Estimates, from a fitted model

Columns: ML-estimated heat of formation [eV/atom]; ML-estimated mean atomic volume [Å³]
Rb₂NaPuCl₆ | -2.34 31.0
PuFe | -0.11 17.67
Ag₂O₁₆Sr₃U₃W | -2.83 14.67
AmBr₃ | -2.00 29.6
PoSe₂ (Pmmm, No. 47) | -0.06 29.0
AcI3 | -1.88 40.7
InPo | -0.27 32.5
UWO₆ | -2.66 16.19
Y₂.₉₂Th₀.₀₈Fe₅O₁₂ (Ia-3d, No. 230) | -2.60 11.89
Ac2O9Ti3 | -3.59 12.73
Cs2NaPuBr6 | -2.05 37.2
Pu₂Ag₂InPb₆ | -0.27 26.5
Th(SeO3)2 | -2.03 15.18
UP₀.₀₄As₁.₉₆ | -0.89 21.1
UGeS₄ | -1.12 23.1
O₄SeU | -2.35 15.34
Ca4Fe6UO16 | -2.49 11.82
Na₂ThCl₆ | -2.33 27.5
CaPuO₃ | -3.47 14.34
PuS2 | -1.86 20.7